| Crystal | Space group | Case | Functional | Result |
|---|---|---|---|---|
| LiIn4As3PoS | Imm2 | temperature: 300 | ML-r2SCAN+rVV10 | direction-averaged phonon thermal conductivity of the isotopically pure crystal at 300 K from the Boltzmann transport equation with r2SCAN 5.8 W/m-K |
| Ra2AlRuO6 | Fm-3m | at a temperature of 300 K | ML-r2SCAN | phonon thermal conductivity of the isotopically pure crystal 7.7 W/m-K |
| BiGe5Te4 | C2/m | - | ML-HSE06 | predicted electronic band gap 0.00 eV |
| Ca4ZnSi5F30 | P2_1 | - | ML-r2SCAN | incompressibility 36.9 GPa |